Machine-learning estimates, not calculations

Within surrogate HSE06, Mg substituting for Zr and Ta at a site normally held by Hf on neighbouring sites in HfZrO4 in Pc (an ordered alloy) is found to have a pair binding energy (Mg_Zr(-2) + Ta_Hf(+1) → Mg_Zr–Ta_Hf(-1)) of 0.47 eV.
Cl on C's site next to S on C's site in 4H-SiC was studied in ML-estimated HSE06, where its binding energy, neutral complex from neutral partners equals 0.72 eV.
Within ML-estimated HSE06, the Fe_Si substitutional defect with substitutional Zr on the Si site as its nearest neighbour in α-quartz SiO2 is found to have a defect-pair binding energy for Fe_Si(-1) + Zr_Si(0) → Fe_Si–Zr_Si(-1) of -0.02 eV.
Within surrogate HSE06, the Sn_Sc-Cu_i complex in bixbyite Sc2O3 is found to have a charge-conserving binding energy for Sn_Sc(+1) + Cu_i(+3) → Sn_Sc–Cu_i(+4) of -0.79 eV.